Estimated by a model fitted to DFT

estimated HSE06 gives a Li-on-B substitution neighboring the B self-interstitial in c-BAs (remark: shallow levels aren't counted) a transition level below conduction band (0/-1) of 1.27 eV. ML-predicted HSE06 predicts that an As-on-O substitution neighboring a Ni interstitial defect in wurtzite ZnO (remark: shallow levels aren't counted) has a transition level below conduction band (+1/0) of 0.92 eV. ML-estimated HSE06 predicts that a Ga-on-Si substitution neighboring a Ge-on-C substitution in 4H-SiC (remark: shallow levels aren't counted) has a transition level below conduction band (+1/0) of 2.84 eV. ML-estimated HSE06 predicts that a Zr-on-Al substitution neighboring a Mn interstitial defect in alpha-Al$_{2}$O$_{3}$ (R-3c, rhombohedral) (remark: shallow levels aren't counted) has a transition level below conduction band (+2/+1) of 3.5 eV.